Values estimated by a neural network for possibly hypothetical materials:

## BaCu(SeO3)2 (#31)
ML-r2SCAN meta-GGA results
bulk modulus: 45.3 GPa

## a-(Ta2O5)0.639(MgO)0.361
ML-r2SCAN+rVV10 results
remark: a learned potential made the glass
E-modulus: 98 GPa